Task: estimate the ML-r²SCAN with HSE06 band edges result for a fluorine atom occupying a sulfur lattice site in ordered MgSn0.5Ge0.5PbS4 (space group C2/c, monoclinic) (remark: further charges may be stable).
Answer: (-1/0) thermodynamic transition level above the valence band edge 1.60 eV

Task: estimate the ML-DFT-HSE06 result for Na on Ba's site in BaF2 (space group Fm-3m) (remark: further charges may be stable).
Answer: (-1/0) thermodynamic transition level above the valence band edge 1.43 eV

Task: estimate the ML-DFT-HSE06 result for Cs on Hg's site in CsHgInSe3 (space group C2/c) (remark: further charges may be stable).
Answer: (-1/0) thermodynamic transition level above the valence band edge 0.61 eV

Q: What does ML-r²SCAN with HSE06 band edges give for Co on Ba's site in BaCaO2 (space group I41/amd) (remark: further charges may be stable)?
A: The (-1/0) thermodynamic transition level above the valence band edge is 2.84 eV.

Q: What does ML-r²SCAN with HSE06 band edges give for a ruthenium vacancy in RuTe2 (ruthenium ditelluride) (space group Pnnm, orthorhombic) (remark: further charges may be stable)?
A: The (-1/0) thermodynamic transition level above the valence band edge is 0.26 eV.

Task: estimate the ML-DFT-HSE06 result for a nitrogen antisite on the zinc site in HfZnN2 (space group Pmc2_1, orthorhombic) (remark: further charges may be stable).
Answer: (-1/0) thermodynamic transition level above the valence band edge 1.55 eV

Task: estimate the ML-DD-RSH-CAM result for a bromine atom occupying a sulfur lattice site in Ag2SiTeS2 (space group Imm2, orthorhombic) (remark: further charges may be stable).
Answer: (-1/0) thermodynamic transition level above the valence band edge 1.44 eV

Task: estimate the ML-DFT-HSE06 result for a carbon atom occupying an oxygen lattice site in CaSc2O4 (calcium scandium oxide) (space group Cmcm, orthorhombic) (remark: further charges may be stable).
Answer: (-1/0) thermodynamic transition level above the valence band edge 2.88 eV

Q: What does ML-r²SCAN+rVV10 with HSE06 band edges give for a titanium atom occupying a cadmium lattice site in CdSe (cadmium(II) selenide) (space group F-43m, cubic) (remark: further charges may be stable)?
A: The (-1/0) thermodynamic transition level above the valence band edge is 2.18 eV.

Task: estimate the ML-DFT-HSE06 result for F on In's site in Na2Hf2TlIn3F18 (space group I4mm) (remark: further charges may be stable).
Answer: (-1/0) thermodynamic transition level above the valence band edge 1.40 eV

Task: estimate the ML-r²SCAN with HSE06 band edges result for Sr on U's site in Sr2CuUS5 (space group Cmc21) (remark: further charges may be stable).
Answer: (-1/0) thermodynamic transition level above the valence band edge 0.20 eV

Q: What does ML-DFT-HSE06 give for a potassium atom occupying a barium lattice site in BaYCuSe3 (space group Cmcm, orthorhombic) (remark: further charges may be stable)?
A: The (-1/0) thermodynamic transition level above the valence band edge is 0.02 eV.